ML estimates (not first-principles results)

ML-r2SCAN run on Ba3LaLuS6 (R3m) finished: e⁻ polaron eff. mass = 1.65 m₀